At the ML-r2SCAN level, an AlMo electrode on amorphous Al₂O₃ (remark: a learned potential made the glass; this method failed a lab check) shows an eWF of 3.76 eV.
According to ML-r2SCAN, a Mn₃Al electrode on amorphous HfSiO₄ (remark: a learned potential made the glass; this method failed a lab check) has an eWF of 4.11 eV.
According to ML-r2SCAN, a Bi₃Si electrode on amorphous SiO₂ (remark: a learned potential made the glass; this method failed a lab check) has an eWF of 4.03 eV.
At the ML-r2SCAN level, a Mo₃Os electrode on amorphous ZrO₂ (remark: a learned potential made the glass; this method failed a lab check) shows an eWF of 4.09 eV.
According to ML-r2SCAN, a W₃V electrode on amorphous ZrO₂ (remark: a learned potential made the glass; this method failed a lab check) has an eWF of 4.01 eV.
At the ML-r2SCAN level, a La₃Au electrode on amorphous HfO₂ (remark: a learned potential made the glass; this method failed a lab check) shows an eWF of 3.28 eV.
According to ML-r2SCAN, a Ni₃Cu electrode on amorphous SiO₂ (remark: a learned potential made the glass; this method failed a lab check) has an eWF of 4.27 eV.
According to ML-r2SCAN, a Ru₃Ir electrode on amorphous HfO₂, interfacial oxygen 2 nm⁻² (remark: a learned potential made the glass; this method failed a lab check) has an eWF of 4.74 eV.
At the ML-r2SCAN level, a crystalline Ni₃Au electrode on amorphous HfO₂ (remark: a learned potential made the glass; this method failed a lab check) shows an eWF of 4.71 eV.
According to ML-r2SCAN, a crystalline MoRu electrode on amorphous ZrO₂ (remark: a learned potential made the glass; this method failed a lab check) has an eWF of 4.12 eV.
According to ML-r2SCAN, an AuPt electrode on amorphous SiO₂ (remark: a learned potential made the glass; this method failed a lab check) has an eWF of 5.01 eV.
According to ML-r2SCAN, Nb3Tl on amorphous HfO2 (remark: a learned potential made the glass; this method failed a lab check) has an eWF of 3.88 eV.
According to ML-r2SCAN, Co3In on amorphous HfSiO4 with 2 O/nm² between them (remark: a learned potential made the glass; this method failed a lab check) has an eWF of 4.73 eV.
At the ML-r2SCAN level, a crystalline RuHf electrode on amorphous ZrO₂ (remark: a learned potential made the glass; this method failed a lab check) shows an eWF of 3.69 eV.
According to ML-r2SCAN, crystalline PtRe on amorphous ZrO2 with 4.5 O/nm² between them (remark: a learned potential made the glass; this method failed a lab check) has an eWF of 5.19 eV.
According to ML-r2SCAN, a crystalline Mo₃Ni electrode on amorphous HfSiO₄ (remark: a learned potential made the glass; this method failed a lab check) has an eWF of 4.33 eV.
At the ML-r2SCAN level, a crystalline TiZrC₂ electrode on amorphous HfO₂ (remark: a learned potential made the glass; this method failed a lab check) shows an eWF of 4.69 eV.
According to ML-r2SCAN, a largely disordered Ru₃Sr electrode on amorphous HfO₂, interfacial oxygen 7 nm⁻² (remark: a learned potential made the glass; this method failed a lab check) has an eWF of 3.89 eV.
At the ML-r2SCAN level, a largely disordered BeTa electrode on amorphous SiO₂ (remark: a learned potential made the glass; this method failed a lab check) shows an eWF of 3.84 eV.
At the ML-r2SCAN level, Tc3Au on amorphous ZrO2 (remark: a learned potential made the glass; this method failed a lab check) shows an eWF of 4.38 eV.
According to ML-r2SCAN, a WBi electrode on amorphous SiO₂ (remark: a learned potential made the glass; this method failed a lab check) has an eWF of 3.98 eV.
According to ML-r2SCAN, Ni3Hf on amorphous ZrO2 (remark: a learned potential made the glass; this method failed a lab check) has an eWF of 4.05 eV.
At the ML-r2SCAN level, a RuSb electrode on amorphous SiO₂ (remark: a learned potential made the glass; this method failed a lab check) shows an eWF of 4.47 eV.
At the ML-r2SCAN level, crystalline Sc3Zr on amorphous ZrO2 (remark: a learned potential made the glass; this method failed a lab check) shows an eWF of 3.48 eV.
At the ML-r2SCAN level, a crystalline Al₃Re electrode on amorphous Al₂O₃, interfacial oxygen 2 nm⁻² (remark: a learned potential made the glass; this method failed a lab check) shows an eWF of 3.76 eV.
According to ML-r2SCAN, a BaLa electrode on amorphous ZrO₂ (remark: a learned potential made the glass; this method failed a lab check) has an eWF of 3.55 eV.
According to ML-r2SCAN, a crystalline Ta₃SiN₄ electrode on amorphous ZrO₂ (remark: a learned potential made the glass; this method failed a lab check) has an eWF of 4.21 eV.
At the ML-r2SCAN level, a crystalline Hf₃Ti electrode on amorphous Al₂O₃, interfacial oxygen 7 nm⁻² (remark: a learned potential made the glass; this method failed a lab check) shows an eWF of 3.42 eV.
At the ML-r2SCAN level, SbOs on amorphous SiO2 (remark: a learned potential made the glass; this method failed a lab check) shows an eWF of 4.37 eV.
At the ML-r2SCAN level, a crystalline CrTa electrode on amorphous HfO₂, interfacial oxygen 4.5 nm⁻² (remark: a learned potential made the glass; this method failed a lab check) shows an eWF of 4.05 eV.
According to ML-r2SCAN, V3Ir on amorphous ZrO2 (remark: a learned potential made the glass; this method failed a lab check) has an eWF of 4.07 eV.
According to ML-r2SCAN, a TaNi₃ electrode on amorphous Al₂O₃ (remark: a learned potential made the glass; this method failed a lab check) has an eWF of 4.25 eV.